Estimates from a network trained on simulations for known or invented materials (not calculations):

- Cs2CuSb in #63: ML-HSE06 hybrid DFT predicted energy gap including spin-orbit interaction 1.58 eV